Machine-learning estimates, not calculations

surrogate r²SCAN+rVV10 predicts that P63/mmc Tm(0001) on a Fm-3m PtIn2(111) substrate has a work of separation per unit area of 2.81 J/m2.

surrogate r²SCAN+rVV10 predicts that Fm-3m ScSb(100) on a Fm-3m NiSi2(110) substrate has a work of separation per unit area of 1.17 J/m2.

surrogate r²SCAN+rVV10 gives P63/mmc NiSb(10-10) on a P6/mmm ZrB2(11-20) substrate a work of separation per unit area of 2.08 J/m2.

surrogate r²SCAN+rVV10 gives Pnma IrGe(011) on a Fdd2 Sr3P4(010) substrate (remark: this method failed a lab check: work of separation) a work of separation per unit area of 1.38 J/m2.

surrogate r²SCAN+rVV10 gives P-6m2 MoP(0001) on a P-3m1 BaMg2Sb2(10-11) substrate (remark: this method failed a lab check: work of separation) a work of separation per unit area of 1.9 J/m2.

surrogate r²SCAN+rVV10 gives Fm-3m Rh(110) on Pnma Sr2Ge(001) (remark: this method failed a lab check: work of separation) a work of separation per unit area of 2.59 J/m2.

surrogate r²SCAN+rVV10 predicts that Sn(100) on MoSi2(101) (molybdenum disilicide structure) (remark: this method has passed no lab check, and failed one on pairs that react) has an interface separation energy of 1.67 J/m2.

surrogate r²SCAN+rVV10 gives I41md TaP(001) on a Fd-3m LiGa(100) substrate a work of separation per unit area of 3.21 J/m2.

surrogate r²SCAN+rVV10 gives I4/mcm SrS2(001) on a P4/nmm PrOCl(001) substrate a work of separation per unit area of 0.35 J/m2.

surrogate r²SCAN+rVV10 gives Pm-3m TmIn3(110) on P-3m1 SnS2(0001) (remark: this method failed a lab check: work of separation) a work of separation per unit area of 1.39 J/m2.

surrogate r²SCAN+rVV10 predicts that Pna21 MgGeN2(010) on a Pnma LaGaO3(100) substrate has a work of separation per unit area of 1.73 J/m2.

surrogate r²SCAN+rVV10 gives I41/amd NbBO4(110) on a Fm-3m PbSe(110) substrate a work of separation per unit area of 0.36 J/m2.

surrogate r²SCAN+rVV10 gives Pmmn RuB2(100) on an Im-3m Na(110) substrate a work of separation per unit area of 1.75 J/m2.

surrogate r²SCAN+rVV10 predicts that Pmc21 AlInN2(010) [wurtzite (10-10)] on a P-3m1 ZrS2(0001) substrate has a work of separation per unit area of 0.58 J/m2.

surrogate r²SCAN+rVV10 predicts that Fd-3m TiW(110) [bcc (110)] on an Ibam Ba2ZnAs2(010) substrate (remark: this method failed a lab check: work of separation) has a work of separation per unit area of 1.41 J/m2.

surrogate r²SCAN+rVV10 predicts that Pm-3m VRh3(111) on a P63/mmc Pr(0001) substrate has a work of separation per unit area of 3.49 J/m2.